Estimated by a model fitted to DFT

formula	space group	case	method	result
quartz (silicon(IV) oxide)	P3221	V_Si-K_Si associate	estimated HSE	pair binding energy (positive means attraction) for K_Si^2- + V_Si^0 ⇌ (K_Si-V_Si)^2- 4.08 eV
anatase TiO2	I41/amd	Ge on Ti's site next to a vacancy of Ti	ML-estimated HSE	pair binding energy (positive means attraction) for neutral defects 0.33 eV
cubic scandium(III) oxide	-	La_Sc-Fe_Sc associate	estimated HSE	pair binding energy (positive means attraction) for neutral defects 0.29 eV
monoclinic zirconium oxide	-	Ba_Zr-Al_Zr associate	estimated HSE	pair binding energy (positive means attraction) for neutral defects 1.89 eV
monoclinic ordered Hf0.5Zr0.5O2	Pc	W_Zr-La_Hf associate, ordered alloy structure	surrogate HSE	pair binding energy (positive means attraction) for La_Hf^- + W_Zr^2+ ⇌ (La_Hf-W_Zr)^+ 0.6 eV
GaN (gallium mononitride)	-	Na_i-Li_Ga associate	ML-HSE	pair binding energy (positive means attraction) for EF at the CBM 1.7 eV
monoclinic hafnium dioxide	P21/c	La_Hf-Ag_Hf associate	surrogate HSE	pair binding energy (positive means attraction) for Ag_Hf^- + La_Hf^- ⇌ (Ag_Hf-La_Hf)^2- 0.59 eV
Si (elemental silicon)	-	vanadium on a lattice site neighboring selenium on a lattice site	ML-estimated HSE	pair binding energy (positive means attraction) for Se_Si^0 + vanadium_Si^0 ⇌ (Se_Si-vanadium_Si)^0 1.42 eV
β-Si3N4	P63/m	Mn on Si's site next to Zr on Si's site	surrogate HSE	pair binding energy (positive means attraction) for Mn_Si^2- + Zr_Si^0 ⇌ (Mn_Si-Zr_Si)^2- 0.32 eV
rutile germanium oxide	-	C_O-Al_Ge associate	estimated HSE	pair binding energy (positive means attraction) for Al_Ge^- + C_O^- ⇌ (Al_Ge-C_O)^2- -1.03 eV
monoclinic InGaZnO4 (indium gallium zinc oxide)	P2/m	Ti_In-B_Ga associate, ordered alloy structure	ML-predicted HSE	pair binding energy (positive means attraction) for neutral defects 0.04 eV
bixbyite indium sesquioxide	Ia-3	V_In-La_In associate	ML-predicted HSE	pair binding energy (positive means attraction) for neutral defects 0.84 eV
diamond-cubic Ge	Fd-3m	interstitial F next to interstitial K	ML-HSE	pair binding energy (positive means attraction) for EF at the CBM 0.58 eV
zircon (ZrSiO4)	-	Mn_i-B_Si associate	ML-estimated HSE	pair binding energy (positive means attraction) for EF at the VBM 1.24 eV
C	Fd-3m	Ti on C's site next to interstitial K	ML-predicted HSE	pair binding energy (positive means attraction) for Ti_C^0 + K_i^+ ⇌ (Ti_C-K_i)^+ 0.54 eV
wurtzite beryllium monoxide	P63mc	Fe_i-W_Be associate	ML-HSE	pair binding energy (positive means attraction) for W_Be^+ + Fe_i^+ ⇌ (W_Be-Fe_i)^2+ 0.27 eV
ZnO (zinc monoxide)	-	V_O-Mn_Zn associate	ML-predicted HSE	pair binding energy (positive means attraction) for Mn_Zn^0 + V_O^2+ ⇌ (Mn_Zn-V_O)^2+ 0.29 eV
rhombohedral LaAlO3	R-3c	Cl on O's site next to K on La's site	estimated HSE	pair binding energy (positive means attraction) for EF at midgap 0.57 eV
zircon-type hafnium(IV) silicate	-	Fe_i-Fe_Si associate	ML-HSE	pair binding energy (positive means attraction) for neutral defects 3.95 eV
beta-Ga2O3	C2/m	F on O's site next to Mo on Ga's site	estimated HSE	pair binding energy (positive means attraction) for F_O^+ + Mo_Ga^+ ⇌ (F_O-Mo_Ga)^2+ -0.49 eV
hexagonal boron nitride	-	Mn_i-Zr_B associate	estimated HSE	pair binding energy (positive means attraction) for Zr_B^0 + Mn_i^0 ⇌ (Zr_B-Mn_i)^0 2.31 eV
wurtzite AlN	P63mc	Ag on Al's site next to Be on Al's site	surrogate HSE	pair binding energy (positive means attraction) for Ag_Al^0 + Be_Al^- ⇌ (Ag_Al-Be_Al)^- 0.46 eV
4H-carborundum	-	Zn_C-Al_Si associate	surrogate HSE	pair binding energy (positive means attraction) for Al_Si^- + Zn_C^2- ⇌ (Al_Si-Zn_C)^3- -1.5 eV
GaAs (gallium monoarsenide)	-	Si_As-Cd_Ga associate	surrogate HSE	pair binding energy (positive means attraction) for neutral defects 0.13 eV